{"compound": "Ga(010)–monolayer phosphorene interface", "method": "ML-r²SCAN+rVV10", "work per unit area to rigidly separate the interface [J m⁻²]": 1.14}
{"compound": "Mo(111)–monolayer HfSe₂ interface", "method": "ML-r²SCAN+rVV10", "work per unit area to rigidly separate the interface [J m⁻²]": 1.67}
{"compound": "HfTe₂–monolayer ZrS₃ interface", "method": "ML-r²SCAN+rVV10", "work per unit area to rigidly separate the interface [J m⁻²]": 0.26}
{"compound": "monolayer WSi2N4 on Zn(0001)", "method": "ML-r²SCAN+rVV10", "work per unit area to rigidly separate the interface [J m⁻²]": 0.38}
{"compound": "Ti₂CCl₂–monolayer TiS₃ interface", "method": "ML-r²SCAN+rVV10", "work per unit area to rigidly separate the interface [J m⁻²]": 0.28}
{"compound": "VS₂–monolayer phosphorene interface", "method": "ML-r²SCAN+rVV10", "work per unit area to rigidly separate the interface [J m⁻²]": 0.33}
{"compound": "monolayer WS2 on PdBi2", "method": "ML-r²SCAN+rVV10", "work per unit area to rigidly separate the interface [J m⁻²]": 0.34}
{"compound": "Ru(0001)–monolayer WS₂ interface", "method": "ML-r²SCAN+rVV10", "work per unit area to rigidly separate the interface [J m⁻²]": 1.48}
{"compound": "TaN(100)–monolayer ZrSe₂ interface", "method": "ML-r²SCAN+rVV10", "work per unit area to rigidly separate the interface [J m⁻²]": 1.69}
{"compound": "ZrC(100)–monolayer MoSSe (S side down) interface", "method": "ML-r²SCAN+rVV10", "work per unit area to rigidly separate the interface [J m⁻²]": 0.64}
{"compound": "monolayer ZrNCl on TaSe2", "method": "ML-r²SCAN+rVV10", "work per unit area to rigidly separate the interface [J m⁻²]": 0.23}
{"compound": "NbS₂–monolayer MoSSe (Se side down) interface", "method": "ML-r²SCAN+rVV10", "work per unit area to rigidly separate the interface [J m⁻²]": 0.36}